Learned estimates of DFT results for real and hypothetical materials.

Y10Al4Ga6Si15 (R-3m) by ML-r2SCAN => unscreened intraband plasma energy 3.08 eV
Ir5Si2Ge (Pbam) by ML-r2SCAN => unscreened intraband plasma energy 2.78 eV
Cu3Bi4As3Pd7 (I4/mmm) by ML-r2SCAN => unscreened intraband plasma energy 4.68 eV
HfCuCd2 (I4/mmm) by ML-r2SCAN => unscreened intraband plasma energy 4.75 eV
Ga4AuIn (Cmmm) by ML-r2SCAN => unscreened intraband plasma energy 7.72 eV
La6Ir3Os8Rh (P4/nmm) by ML-r2SCAN+rVV10 => unscreened intraband plasma energy 2.74 eV
Zr9Ti8Zn3Cu16 (Pm-3) by ML-r2SCAN => unscreened intraband plasma energy 2.14 eV
CrMnCoGe (F-43m) by ML-r2SCAN => unscreened intraband plasma energy 2.37 eV
W2MnRh9 (P4/mmm) by ML-r2SCAN => unscreened intraband plasma energy 4.96 eV
Sr4Sn9Bi26 (Amm2) by ML-r2SCAN+rVV10 => unscreened intraband plasma energy 2.86 eV
SiSb3 (Pmm2) by ML-r2SCAN+rVV10 => unscreened intraband plasma energy 6.16 eV
TiTaMoGa (P4mm) by ML-r2SCAN => unscreened intraband plasma energy 3.14 eV
Ba2LaW2N6 (I4/mmm) by ML-r2SCAN => unscreened intraband plasma energy 2.52 eV
TaNb3Ru4 (P4/mmm) by ML-r2SCAN => unscreened intraband plasma energy 5.45 eV
MgRh2Zn2 (P4/mbm) by ML-r2SCAN => unscreened intraband plasma energy 3.57 eV
W2PtMg (R3m) by ML-r2SCAN => unscreened intraband plasma energy 4.10 eV
PtCaSi4 (Pbam) by ML-r2SCAN => unscreened intraband plasma energy 3.28 eV
Mn8Zn36GaCu3Au12 (I4mm) by ML-r2SCAN => unscreened intraband plasma energy 4.63 eV
La2MgPt4Si3 (P-4m2) by ML-r2SCAN => unscreened intraband plasma energy 3.98 eV
Sc5RuOs4 (P4/mmm) by ML-r2SCAN => unscreened intraband plasma energy 7.14 eV
Mn2IrSi (F-43m) by ML-r2SCAN => unscreened intraband plasma energy 3.38 eV
Ti7VN8 (Fm-3m) by ML-r2SCAN => unscreened intraband plasma energy 4.93 eV
Sr2Au4Zn3In (P-4m2) by ML-r2SCAN => unscreened intraband plasma energy 4.88 eV
PtMnGaAl (Pmmm) by ML-r2SCAN => unscreened intraband plasma energy 5.57 eV